At the ML-r²SCAN+rVV10 with HSE06 band edges level, Mo(110) on LiAlO2(100) (γ-LiAlO2 structure) shows an n-type barrier height of 2.17 eV.

At the ML-r2SCAN level, HfZr2Co4Si2P7 (C2) shows a shear modulus of elasticity of 99 GPa.

At the ML-HSE06 with spin–orbit coupling level, the interface of Al0.75Ga0.25N with In0.25Al0.75N on Mg0.25Zn0.75O(10−10) (remark: this method failed a lab check) shows a valence band step from the second layer to the first layer of -0.17 eV.

At the ML-r²SCAN+rVV10 with HSE06 band edges level, P213 CoSi(100) on Fm-3m CaSe(100) (remark: this method failed a lab check) shows an n-type barrier height of 1.18 eV.